Ba2Zn7In [P-4m2] by ML-r²SCAN => bulk modulus 46.6 GPa
Mg2InGaCl8 [P2/m] by ML-r²SCAN => bulk modulus 12.7 GPa